rock-salt UN by ML-r²SCAN → reflectance (450 nm) 36 %
PAsSe (space group Pca2_1, No. 29) by ML-r2SCAN shifted to the HSE06 gap → refractive index at 589 nm (along c) 3.8
KS (space group R-3m, No. 166) by ML-r2SCAN+rVV10 → minimum lattice thermal conductivity 0.50 W/(m K)
Rh2CuPt3 (space group Cmmm, No. 65) by ML-r²SCAN → reflectance (550 nm) 76 %